Estimated by a model fitted to DFT

compound, method, work of separation [J/m2]
hexagonal Zr(10-11) on a Td-TaIrTe4(001) substrate, ML-estimated r2SCAN+rVV10, 1.91